Estimates, from a fitted model

For each compound: ML-estimated band gap [electronvolts]; ML-estimated highest zone-centre phonon frequency [cm-1]; ML-estimated room-temperature thermal conductivity [W/(m K)]; ML-estimated bulk modulus [GPa]
HfGdRbO4: 5.30, 690, 2.4, 108
KSbO2 (space group Fm-3m): 2.83, 620, 2.0, 28.6
Rb6Cs5Ge4P9: 1.50, 400, 0.9, 18.0
W4Ce2O11 (space group C2/c): 1.08, 790, 4.6, 149
Sn2.8Ga0.2N4: 1.86, 770, 23, 172
In3NdO6: 3.17, 630, 5.3, 166
Ti3N4: 0.89, 740, 7.1, 252
CsSn0.16Pb0.84I3: 1.56, 120, 0.25, 13.0
La3SmSe6: 1.44, 210, 1.0, 67
Cu2Ge0.14Si0.86S3: 2.29, 550, 1.5, 90
EuBiTe0.6W1.4O9: 3.38, 940, 2.2, 99
K3TbSb2Se8: 1.56, 270, 0.65, 19.5
HoHS (space group P-6m2): 2.64, 910, 5.8, 102
NbErO4: 4.95, 820, 2.9, 180
Ir2BiMg2LiF16: 1.90, 700, 1.3, 36.1
ZrAg2S3: 1.53, 350, 0.50, 55